Machine-learning estimates, not calculations

SiC (space group P63mc), As migration by the interstitial mechanism, 4H, charge 0
functional: ML-predicted HSE06
long-range migration barrier: 1.71 eV